Estimates for ideal, clean interfaces

Cs2TeBr6(111) (Fm-3m) deposited on CdCl2(0001) (R-3m) by ML-r2SCAN+rVV10 → work of separation 0.2 J m⁻²
Pnma TiSi(110) on P21/m HfS3(001) by ML-r2SCAN+rVV10 (remark: this method failed a lab check: work of separation) → work of separation 1.7 J m⁻²
TiAl-ended Ti3AlC(111)/Zr(0001) interface by ML-r2SCAN+rVV10 (remark: this method has passed no lab check, and failed one on pairs that react) → work of separation 3.82 J m⁻²
SrTiO3(100) (Pm-3m) deposited on NaRhO2(10-14) (R-3m) by ML-r2SCAN+rVV10 → work of separation 1.53 J m⁻²